* RuAl<sub>2</sub>(001)/InGaO<sub>3</sub>(0001): ML-r2SCAN+rVV10 with HSE06 band edges conduction band step from the substrate to the film 1.01 eV